Zn2SnSiAs4 (I-4), Sb on Sn's site
functional: ML-DD-RSH-CAM
remark: further charges may be stable
transition level above valence band (+1/0): 1.2 eV

double perovskite PtZnLa2O6, Al substitutional on Zn (Al_Zn)
functional: ML-DD-RSH-CAM
remark: further charges may be stable
transition level above valence band (+1/0): 3.0 eV

Sn3In4O12 (P1), F substitutional on O (F_O)
functional: ML-r2SCAN with HSE06 band edges
remark: further charges may be stable
transition level above valence band (+1/0): 2.7 eV

Be3MgBr2Cl6 (Ibam), O substitutional on Br (O_Br)
functional: ML-r2SCAN+rVV10 with HSE06 band edges
remark: further charges may be stable
transition level above valence band (+1/0): 0.9 eV